# Learned estimates of DFT results for possibly hypothetical materials

Calculations on ScCu5Se [P4/mmm] with ML-r2SCAN meta-GGA yield an elastic constant (C33) of 140 GPa.
With ML-r2SCAN meta-GGA, we obtain for Cu2PoSe2S [I-4m2] an elastic constant (C33) of 77 GPa.
Calculations on Sr2CaMg2 [P4/mbm] with ML-r2SCAN meta-GGA yield an elastic constant (C33) of 28 GPa.
With ML-r2SCAN+U, we obtain for CuZrO3 [P1] an elastic constant (C33) of 256 GPa.
With ML-r2SCAN meta-GGA, we obtain for TiPdPt [Cmcm] an elastic constant (C33) of 311 GPa.
With ML-r2SCAN+rVV10, we obtain for Nb2Se3 [C2/m] an elastic constant (C33) of 151 GPa.
Calculations on K2Fe3Se4 [Fddd] with ML-r2SCAN meta-GGA yield an elastic constant (C33) of 44 GPa.
With ML-r2SCAN meta-GGA, we obtain for Gd4O3(YO3)2 [P21/c] an elastic constant (C33) of 223 GPa.